These calculated values have been blurred a little, so none is exact

diamond cubic Si (Fd-3m, cubic), hydrogen–platinum complex (H_i–Pt_Si) by approximate HSE06 => binding energy of the complex (> 0 is attractive) for neutral pair from neutral constituents 1.6 eV
h-BN (P6_3/mmc, hexagonal), carbon–carbon complex (CN–CN) by approximate HSE06 => (+/0) donor level above the valence band 0.68 eV
ZB GaAs, arsenic vacancy (VAs) by approximate HSE06 (remark: v_As can rearrange into a lower defect) => (3+/+) transition level above the valence band 0.49 eV
hexagonal La2O3 (P-3m1, trigonal), vacancy–hafnium complex (VLa–HfLa) by approximate HSE06 (remark: the host may rearrange around v_La(-1)) => binding energy of the complex (> 0 is attractive) for Hf_La^• + V_La′ → (Hf_La-V_La)^× 0.6 eV
diamond-cubic C (Fd-3m, cubic), hydrogen hopping between interstitial positions, charge state -1 by approximate HSE06 => migration barrier for 3D diffusion 2.58 eV
α-quartz SiO2 (P3221), F on O's site next to Sn on Si's site by approximate HSE06 (remark: the host may rearrange around F_O(0)) => binding energy of the complex (> 0 is attractive) for neutral pair from neutral constituents 2.27 eV
beta-Ga2O3 (C2/m, monoclinic), titanium–aluminum complex (TiGa–AlGa) by approximate HSE06 => binding energy of the complex (> 0 is attractive) for Al_Ga^× + Ti_Ga^• → (Al_Ga-Ti_Ga)^• -0.22 eV
monoclinic HfO2, hafnium vacancy (VHf) by approximate HSE06 (remark: the host may rearrange around v_Hf(0); the host may rearrange around v_Hf(-1)) => acceptor ionization energy (0/−) 1.8 eV
SiC (P63mc), Cl migration by the interstitial mechanism, 4H, charge +1 by approximate r2SCAN => ΔEm for migration in the (0 0 1) plane 1.9 eV
ordered Hf0.5Zr0.5O2 (Pc, monoclinic), hydrogen–vacancy complex (H_i–V_Hf), alloy in an ordered configuration by approximate HSE06 (remark: the host may rearrange around v_Hf–H_i(0)) => acceptor ionization energy (0/−) 1.87 eV
rutile SnO2 (P4_2/mnm, tetragonal), vacancy-mediated scandium diffusion on the tin sublattice, charge state -5 by approximate r2SCAN (remark: r2SCAN's barrier changed by -0.33 eV from the smaller supercell to the larger, so it may not be converged in the cell's size; The guest and the vacancy have formal charges of one sign, so they may repel, and be kept together only by the definition) => migration barrier for 3D diffusion 2.13 eV
wurtzite AlN (P6_3mc, hexagonal), lithium–hafnium complex (LiAl–HfAl) by approximate HSE06 (remark: at or just beyond a band edge in HSE06) => (−/2−) double acceptor level above the valence band 5.46 eV
alpha-Al2O3, zirconium–hafnium complex (ZrAl–HfAl) by approximate HSE06 (remark: some electrons of Hf_Al–Zr_Al(-3) may be the host's own) => (2−/3−) triple acceptor level above the valence band 7.73 eV
zircon-type ZrSiO4, vacancy–aluminum complex (VO–AlSi) by approximate HSE06 => acceptor ionization energy (0/−) 3.88 eV
zinc-blende AlAs (F-43m, cubic), vacancy-mediated lanthanum diffusion on the aluminum sublattice, charge state -3 by approximate r2SCAN => migration barrier for 3D diffusion 2.93 eV
wurtzite GaN (P6_3mc, hexagonal), vacancy–oxygen complex (VN–ON) by approximate HSE06 => (2+/+) double donor level below the conduction band 0.86 eV
indium gallium zinc oxide (InGaZnO4) (P2/m, monoclinic), hydrogen–vacancy complex (H_i–V_Zn), alloy in an ordered configuration by approximate HSE06 => binding energy of the complex (> 0 is attractive) for Fermi level at the conduction band minimum 2.39 eV
zinc-blende Si0.5Ge0.5, hydrogen–vacancy complex (H_i–V_Ge), alloy in an ordered configuration by approximate HSE06 (remark: v_Ge–H_i(0) can rearrange into a lower defect; v_Ge(-1) can rearrange into a lower defect) => binding energy of the complex (> 0 is attractive) for V_Ge′ + H_i^• → (V_Ge-H_i)^× 2 eV
Ge-I, oxygen–phosphorus complex (O_i–P_Ge) by approximate HSE06 => binding energy of the complex (> 0 is attractive) for Fermi level at the conduction band minimum 0.94 eV
monoclinic ZrO2, hydrogen–fluorine complex (H_i–F_O) by approximate HSE06 (remark: at or just beyond a band edge in HSE06) => (0/2−) transition level above the valence band 4.64 eV
β-Si3N4, oxygen–carbon complex (O_i–C_N) by approximate HSE06 => (+/0) donor level above the valence band 1.65 eV
rutile TiO2 (P4_2/mnm, tetragonal), vacancy–niobium complex (VTi–NbTi) by approximate HSE06 (remark: sensitive to the host's soft mode; the host may rearrange around Nb_Ti–v_Ti(+1)) => (+/3−) transition level above the valence band 1.39 eV